Machine-learning estimates, not calculations

Task: estimate the estimated r2SCAN+rVV10 result for R-3m RbLuO2(0001) on P-3m1 SrMg2As2(0001).
Answer: separation work 0.26 J m-2

Task: estimate the estimated r2SCAN+rVV10 result for Mg (0001) on top of LaOBr (001) (matlockite structure) (remark: this method failed a lab check: a work of adhesion's change between two substrates).
Answer: ideal work of separation (W_sep) 0.2 J m-2

Task: estimate the estimated r2SCAN+rVV10 result for cubic GaN (110) covered by rhombohedral HgIn (10-14) (remark: this method failed a lab check: work of separation).
Answer: separation work 1.25 J m-2

Q: What does estimated r2SCAN+rVV10 give for B2 HoHg (110) covered by hexagonal NbN (10-10)?
A: The separation work is 2.58 J m-2.

Task: estimate the estimated r2SCAN+rVV10 result for hexagonal MoN (11-20) covered by cubic ScPt3 (111).
Answer: separation work 3.79 J m-2

Task: estimate the estimated r2SCAN+rVV10 result for orthorhombic AlInN2 (110) [wurtzite (10-10)] covered by tetragonal CoPt (101) (remark: this method failed a lab check: work of separation).
Answer: separation work 1.85 J m-2

Task: estimate the estimated r2SCAN+rVV10 result for rhombohedral Sr2NI (0001) covered by orthorhombic Zr3AlN (001) (remark: this method failed a lab check: work of separation).
Answer: separation work 0.48 J m-2

Q: What does estimated r2SCAN+rVV10 give for tetragonal LaOF (001) covered by hexagonal Al5C3N (0001)?
A: The separation work is 1.15 J m-2.

Q: What does estimated r2SCAN+rVV10 give for P63/mcm Y5Si3(0001) on Fddd RuGa2(010) (remark: this method failed a lab check: work of separation)?
A: The separation work is 3.25 J m-2.

Task: estimate the estimated r2SCAN+rVV10 result for monoclinic Ga2O3 (100) covered by hexagonal Tb (10-11) (remark: this method failed a lab check: work of separation).
Answer: separation work 2.32 J m-2

Q: What does estimated r2SCAN+rVV10 give for RuAl(110) on MoSi2(110) (molybdenum disilicide structure) (remark: this method has passed no lab check, and failed one on pairs that react)?
A: The ideal work of separation (W_sep) is 4.51 J m-2.

Q: What does estimated r2SCAN+rVV10 give for cubic NaF (100) covered by CsCl-type HoRh (110) (remark: this method failed a lab check: work of separation)?
A: The separation work is 0.75 J m-2.

Q: What does estimated r2SCAN+rVV10 give for tetragonal MoSi2 (101) covered by hexagonal Mg (10-11)?
A: The separation work is 2.31 J m-2.

Q: What does estimated r2SCAN+rVV10 give for B1 MgO (100) covered by L12 VRh3 (100) (remark: this method failed a lab check: work of separation)?
A: The separation work is 1.14 J m-2.

Q: What does estimated r2SCAN+rVV10 give for rhombohedral Ga2O3 (10-11) covered by rhombohedral Bi (01-12) (remark: this method failed a lab check: work of separation)?
A: The separation work is 0.65 J m-2.

Task: estimate the estimated r2SCAN+rVV10 result for cubic ZrO2 (110) covered by cubic CsH (110).
Answer: separation work 1.1 J m-2